amorphous Ge21Sb14Se65 was studied in ML-r2SCAN+rVV10 (remark: a learned potential made the glass), where its density equals 4.49 g/cm³.
amorphous Si₀.₇₄Ca₀.₁₉B₀.₀₇O₀.₅₆N₀.₈₁ was studied in ML-r2SCAN+rVV10 (remark: a learned potential made the glass), where its density equals 2.78 g/cm³.
amorphous Y₂O₃-TiO₂-Bi₂O₃ (molar ratio 29:55.1:15.9) was studied in ML-r2SCAN+rVV10 (remark: a learned potential made the glass), where its density equals 5.75 g/cm³.
Within ML-r2SCAN+rVV10, amorphous Bi₂O₃-PbO-ZrO₂ (molar ratio 50.4:27.1:22.6) (remark: a learned potential made the glass) is found to have a density of 7.85 g/cm³.
amorphous SiO₂-ZrO₂-B₂O₃ (molar ratio 70.2:25.1:4.7) was studied in ML-r2SCAN+rVV10 (remark: a learned potential made the glass), where its density equals 2.86 g/cm³.
Within ML-r2SCAN+rVV10, amorphous Ge23Te41Se25S11 (remark: a learned potential made the glass) is found to have a density of 4.69 g/cm³.
Within ML-DFT-r2SCAN, amorphous B64Si17Ta19 (remark: a learned potential made the glass) is found to have a density of 7.93 g/cm³.
amorphous Ge28Ga26S46 was studied in ML-r2SCAN+rVV10 (remark: a learned potential made the glass), where its density equals 3.87 g/cm³.
amorphous Se₆₀Ge₂₄As₁₆ was studied in ML-r2SCAN+rVV10 (remark: a learned potential made the glass), where its density equals 4.26 g/cm³.
Within ML-r2SCAN+rVV10, amorphous ZnO-P₂O₅-SnO₂ (molar ratio 69:17:14) (remark: a learned potential made the glass) is found to have a density of 4.68 g/cm³.
Within ML-r2SCAN+rVV10, amorphous SnO₂-B₂O₃-In₂O₃ (molar ratio 79.5:16.3:4.2) (remark: a learned potential made the glass) is found to have a density of 5.73 g/cm³.
Within ML-DFT-r2SCAN, amorphous Ni₈₂N₁₈ (remark: a learned potential made the glass) is found to have a density of 8.18 g/cm³.
amorphous Ni50Co23P27 was studied in ML-DFT-r2SCAN (remark: a learned potential made the glass), where its density equals 7.83 g/cm³.
amorphous Y₂O₃-SiO₂-HfO₂ (molar ratio 55:32.6:12.4) was studied in ML-r2SCAN+rVV10 (remark: a learned potential made the glass), where its density equals 5.07 g/cm³.
Within ML-r2SCAN+rVV10, amorphous Nb48Zr43Hf9 oxide (remark: a learned potential made the glass) is found to have a density of 5.33 g/cm³.
Within ML-r2SCAN+rVV10, amorphous Sn56Te35Ti9 oxide (remark: a learned potential made the glass) is found to have a density of 5.87 g/cm³.
amorphous In54W24Si22 oxide was studied in ML-r2SCAN+rVV10 (remark: a learned potential made the glass), where its density equals 5.86 g/cm³.
amorphous ZnO-TiO₂ (molar ratio 63:37) was studied in ML-r2SCAN+rVV10 (remark: a learned potential made the glass), where its density equals 4.93 g/cm³.
Within ML-r2SCAN+rVV10, amorphous In₂O₃-SnO₂-Ga₂O₃ (35.4 mol% In₂O₃ and 3.5 mol% Ga₂O₃, balance SnO₂) (remark: a learned potential made the glass) is found to have a density of 6.70 g/cm³.
Within ML-r2SCAN+rVV10, amorphous HfO₂-SiO₂-PbO (molar ratio 65:30:5) (remark: a learned potential made the glass) is found to have a density of 7.16 g/cm³.
amorphous Te₈₉Ge₇Ag₄ was studied in ML-r2SCAN+rVV10 (remark: a learned potential made the glass), where its density equals 5.85 g/cm³.
amorphous Zr₆₂As₂₁Sb₁₅Ge₂ was studied in ML-r2SCAN+rVV10 (remark: a learned potential made the glass), where its density equals 6.59 g/cm³.
Within ML-r2SCAN+rVV10, amorphous BaO-ZrO₂-La₂O₃-MgO (molar ratio 54.8:28:7.5:9.7) (remark: a learned potential made the glass) is found to have a density of 5.35 g/cm³.
amorphous Se₅₃Zr₄₇ was studied in ML-r2SCAN+rVV10 (remark: a learned potential made the glass), where its density equals 5.87 g/cm³.